Estimates for ideal, clean interfaces

ML-predicted r2SCAN+rVV10 predicts that Pm-3m FeRh(100) on P63/mmc Sr(0001) has a work of separation of 2.45 J/m².